According to ML-r²SCAN, RuPtAs2 (Cmm2) has a predicted E_gap of 0.00 eV.
According to ML-r²SCAN, KCeSc2Co2 (Cm) has a predicted E_gap of 0.00 eV.
At the ML-r²SCAN+rVV10 level, Ba2CdAl2As4 (C2/m) shows a predicted E_gap of 0.37 eV.
At the ML-r²SCAN+rVV10 level, Rb4Dy2SnTe6Se (P31c) (remark: 4f levels left out) shows a predicted E_gap of 0.64 eV.
According to ML-r²SCAN, PtSi2O6 (P-3) has a predicted E_gap of 2.53 eV.
At the ML-r²SCAN level, La2Y3Ni7Sn5 (I-43m) shows a predicted E_gap of 0.00 eV.
According to ML-r²SCAN, LaAuGaAl (Pmmm) has a predicted E_gap of 0.00 eV.
According to ML-r²SCAN, Mg9ZrAlGa2Rh6 (P3m1) has a predicted E_gap of 0.00 eV.